# ML estimates for known or invented materials

With ML-DD-r2SCANH, we obtain for Si₃Ga₃P₃H₁₆ (I2₁2₁2₁) a smallest vertical gap relative to the band gap E_g, both from DD-r2SCANH of 0.082 eV. With ML-DD-r2SCANH with spin-orbit coupling, we obtain for ordered CuHf₀.₅Ti₀.₅O₃ (R3) a smallest vertical gap relative to the band gap E_g, both from DD-r2SCANH of 0.047 eV. With ML-DD-r2SCANH, we obtain for BaNd2ZnO5 (I4/mcm) (remark: 4f levels left out) a smallest vertical gap relative to the band gap E_g, both from DD-r2SCANH of 0.188 eV. Calculations on AgAl₅Te₈ (P4̄m2) with ML-DD-r2SCANH with spin-orbit coupling yield a smallest vertical gap relative to the band gap E_g, both from DD-r2SCANH of 0.022 eV. Calculations on RbGaF4 (Pmmn) with ML-DD-r2SCANH with spin-orbit coupling yield a smallest vertical gap relative to the band gap E_g, both from DD-r2SCANH of 0.015 eV. With ML-DD-r2SCANH with spin-orbit coupling, we obtain for LaCdAsSe (Pmmn) a smallest vertical gap relative to the band gap E_g, both from DD-r2SCANH of 0.048 eV. Calculations on CuInGe₂P₄ (I4̄) with ML-DD-r2SCANH with spin-orbit coupling yield a smallest vertical gap relative to the band gap E_g, both from DD-r2SCANH of 0.041 eV. With ML-DD-r2SCANH with spin-orbit coupling, we obtain for Ba₂CaNpS₆ (P1̄) a smallest vertical gap relative to the band gap E_g, both from DD-r2SCANH of 0.033 eV. Calculations on Cs₂PbGe (P1̄) with ML-DD-r2SCANH with spin-orbit coupling yield a smallest vertical gap relative to the band gap E_g, both from DD-r2SCANH of 0.050 eV. Calculations on Cs2AgAlAs2 (Ibam) with ML-DD-r2SCANH with spin-orbit coupling yield a smallest vertical gap relative to the band gap E_g, both from DD-r2SCANH of 0.032 eV. Calculations on Li₃SbSe₄ (I4̄3m) with ML-DD-r2SCANH with spin-orbit coupling yield a smallest vertical gap relative to the band gap E_g, both from DD-r2SCANH of 0.000 eV. Calculations on NbVO₅ (Cc) with ML-DD-r2SCANH with spin-orbit coupling yield a smallest vertical gap relative to the band gap E_g, both from DD-r2SCANH of 0.111 eV. With ML-DD-r2SCANH with spin-orbit coupling, we obtain for FrRbMgSiTe4 (I222) a smallest vertical gap relative to the band gap E_g, both from DD-r2SCANH of 0.201 eV. With ML-DD-r2SCANH with spin-orbit coupling, we obtain for Ca₂GeSe₄ (P2₁/m) a smallest vertical gap relative to the band gap E_g, both from DD-r2SCANH of 0.006 eV. With ML-DD-r2SCANH with spin-orbit coupling, we obtain for AlAg₃Si₂O₇ (P6₃/m) a smallest vertical gap relative to the band gap E_g, both from DD-r2SCANH of 0.072 eV. With ML-DD-r2SCANH with spin-orbit coupling, we obtain for CaNb₃Tl₂F₁₁ (C2/m) a smallest vertical gap relative to the band gap E_g, both from DD-r2SCANH of 0.014 eV. Calculations on NiSnO₃ (R3c) with ML-DD-r2SCANH with spin-orbit coupling yield a smallest vertical gap relative to the band gap E_g, both from DD-r2SCANH of 0.039 eV. Calculations on LiAlGa₂B₄S₆O₅ (P1) with ML-DD-r2SCANH with spin-orbit coupling yield a smallest vertical gap relative to the band gap E_g, both from DD-r2SCANH of 0.078 eV. Calculations on InHF2 (I4/mcm) with ML-DD-r2SCANH yield a smallest vertical gap relative to the band gap E_g, both from DD-r2SCANH of 0.213 eV. With ML-DD-r2SCANH with spin-orbit coupling, we obtain for 6H-perovskite Ba₃ZnSb₂O₉ a smallest vertical gap relative to the band gap E_g, both from DD-r2SCANH of 0.001 eV. With ML-DD-r2SCANH with spin-orbit coupling, we obtain for ordered AgGa₀.₅Al₀.₅Se₂ (I4̄) a smallest vertical gap relative to the band gap E_g, both from DD-r2SCANH of 0.003 eV. With ML-DD-r2SCANH with spin-orbit coupling, we obtain for TlSb₅ (Pmc2₁) a smallest vertical gap relative to the band gap E_g, both from DD-r2SCANH of 0.156 eV. Calculations on ordered Mg₀.₅Zn₀.₅Tl₂O₂ (P6₃/mmc) with ML-DD-r2SCANH with spin-orbit coupling yield a smallest vertical gap relative to the band gap E_g, both from DD-r2SCANH of 0.297 eV. Calculations on Ac₂ScAlO₆ (P2₁) with ML-DD-r2SCANH with spin-orbit coupling yield a smallest vertical gap relative to the band gap E_g, both from DD-r2SCANH of 0.019 eV.